Estimated by a model fitted to DFT

Pm-3m YbPd(110) on I-42d SiO2(001) by estimated r2SCAN+rVV10 (remark: this method failed a lab check: work of separation) -> interface separation energy 2.51 J/m²
magnesium(0001)/strontium fluoride (111) by estimated r2SCAN+rVV10 (remark: this method failed a lab check: a work of adhesion's change between two substrates) -> work of interfacial separation per unit area 0.31 J/m²
Im-3m Ta(100) on P21/m Zn3Mo2O9(001) by estimated r2SCAN+rVV10 (remark: this method failed a lab check: work of separation) -> interface separation energy 3.14 J/m²
Pa-3 PdSb2(100) on Fm-3m GdSb(100) by estimated r2SCAN+rVV10 -> interface separation energy 1.35 J/m²
fcc cobalt(111)/cubic cadmium telluride (111)A interface by estimated r2SCAN+rVV10 (remark: this method failed a lab check: work of separation) -> interface separation energy 1.57 J/m²
orthorhombic Pd₃Te₂(110)/rhombohedral sodium lutetium sulfide (101̄4) interface by estimated r2SCAN+rVV10 (remark: this method failed a lab check: work of separation) -> interface separation energy 0.67 J/m²
aluminum(111)/calcium zirconate (001) by estimated r2SCAN+rVV10 (remark: this method failed a lab check: a work of adhesion's change between two substrates) -> work of interfacial separation per unit area 1.16 J/m²
rhombohedral silver indium oxide (112̄0)/rhombohedral RbErS₂(101̄4) interface by estimated r2SCAN+rVV10 -> interface separation energy 0.89 J/m²
orthorhombic silver metagermanate (010)/orthorhombic lead(II) oxide (100) interface by estimated r2SCAN+rVV10 -> interface separation energy 0.62 J/m²
hexagonal zirconium(0001)/orthorhombic Cu₂SnTe₃(010) interface by estimated r2SCAN+rVV10 -> interface separation energy 2.3 J/m²
Fm-3m Al(111) on P63/m Nb3Se4(10-10) by estimated r2SCAN+rVV10 -> interface separation energy 1.38 J/m²
hcp lutetium(101̄0)/orthorhombic Ba₂ZnAs₂(010) interface by estimated r2SCAN+rVV10 (remark: this method failed a lab check: work of separation) -> interface separation energy 1.15 J/m²